* Rb2AgGaF6 (space group R-3m): ML-DFT-r2SCAN mean longitudinal polar phonon 31.6 meV
* SrB2C6 (space group Fmm2, no. 42): ML-DFT-r2SCAN mean longitudinal polar phonon 53.1 meV
* Cs2B12H12 (space group Fm-3, no. 202): ML-DFT-r2SCAN mean longitudinal polar phonon 17.8 meV
* ZnHf2S5 (space group Cmcm, no. 63): ML-DFT-r2SCAN mean longitudinal polar phonon 35.3 meV
* ordered Mg0.8Cd0.2S (space group R3m, no. 160): ML-DFT-r2SCAN mean longitudinal polar phonon 46.4 meV
* TbNbO4 (space group P1, no. 1): ML-DFT-r2SCAN mean longitudinal polar phonon 68.4 meV
* GdTi2AgGeO8 (space group P42/mmc): ML-DFT-r2SCAN mean longitudinal polar phonon 67.0 meV
* BaCa2(AsO4)2 (space group R-3, no. 148): ML-DFT-r2SCAN mean longitudinal polar phonon 45.9 meV
* TaNb2B3O12 (space group I4_1/amd, no. 141): ML-DFT-r2SCAN mean longitudinal polar phonon 92.9 meV
* Ag2GeF6 (space group P-1, no. 2): ML-DFT-r2SCAN mean longitudinal polar phonon 30.3 meV
* GeC (space group R3m, no. 160): ML-DFT-r2SCAN mean longitudinal polar phonon 94.3 meV
* BiLuV2O8 (space group I-4m2, no. 119): ML-DFT-r2SCAN mean longitudinal polar phonon 53.2 meV